Estimated by a model fitted to DFT

P42/mnm ZnF2(101) on R-3c Ba3W2O9(11-20) / ML-r2SCAN+rVV10 / work of interfacial separation 0.87 J m-2